Rough figures, taken from calculations and perturbed at random

approximate HSE06 hybrid DFT gives Co migration by the interstitial mechanism in ZrSiO4 [I41/amd] (zircon-type, charge +3) (remark: At the highest saddle the closed shell isn't the lowest electronic state; If the spin changes on the way, to 4 unpaired electrons, the barrier in r2SCAN could be as low as 1.07 eV; If the spin changes on the way, to 4 unpaired electrons, the barrier in HSE06 could be as low as 0.86 eV; If the spin changes on the way, to 2 unpaired electrons, the barrier in r2SCAN in the smaller cell could be as low as 1.23 eV) a migration barrier height along [0 0 1] of 1.95 eV.
approximate HSE06 hybrid DFT predicts that interstitial Cl (Cl_i) diffusion in GeO2 [P4_2/mnm] (rutile, q=-1) (remark: In r2SCAN a form with the displaced host atom further from the guest, or the host further rearranged, lies up to 0.3 eV below the lowest compact form) has a migration barrier height along [0 0 1] of 0.21 eV.
approximate HSE06 hybrid DFT predicts that interstitial vanadium diffusion in lithium tantalum oxide (LiTaO3) [R3c] (rhombohedral, q=+2, unpaired electrons: 3) has a three-dimensional migration energy of 2.12 eV.
approximate r2SCAN meta-GGA gives migration of the O_C–V_C pair in SiC [P6_3mc] (4H, q=0) a migration barrier in the (0 0 1) plane of 3.31 eV.
approximate r2SCAN meta-GGA gives Br migration by the interstitial mechanism in MoS2 [P63/mmc] (bulk 2H, charge -1) (remark: r2SCAN's barrier changed by -0.31 eV from the smaller supercell to the larger, so it may not be converged in the cell's size) a migration barrier in the (0 0 1) plane of 1.19 eV.
approximate r2SCAN meta-GGA predicts that migration of the Na_Zn–V_Zn pair in zinc sulfide (ZnS) [F-43m] (zinc-blende, q=-3) (remark: The guest and the vacancy have formal charges of one sign, so they may repel, and be kept together only by the definition; In r2SCAN a form with the empty site further from the guest, or the host further rearranged, lies up to 0.3 eV below the lowest compact form; The r2SCAN search in 216 sites also met a path whose top is at only about 0.9 eV) has a three-dimensional migration energy of 1.52 eV.
approximate r2SCAN meta-GGA predicts that interstitial Ni (Ni_i) diffusion in YOF [R-3m] (rhombohedral, q=+2, unpaired electrons: 2) (remark: In r2SCAN the search met a form with two or more host atoms on other elements' sites, 2.5 eV under the path's top) has a migration barrier in the (0 0 1) plane of 3.08 eV.